Surrogate-model predictions

Crystal  Symmetry  Case  Theory  Result
silicon  -  interstitial C atom next to the Fe interstitial  estimated HSE06  binding energy, neutral complex from neutral partners 1.5 eV
wurtzite BeO  P63mc  1NN complex of one Li atom in an interstitial position with a single Si atom replacing Be  surrogate HSE06  E_B (neutral) 1.63 eV
β-Ga2O3  C2/m  1NN complex of a single N atom replacing O with the La_Ga substitutional defect  ML-HSE06  neutral binding energy -0.35 eV
cubic BN  -  In on B's site next to Na on B's site  estimated HSE06  binding energy of the +1 complex 1.01 eV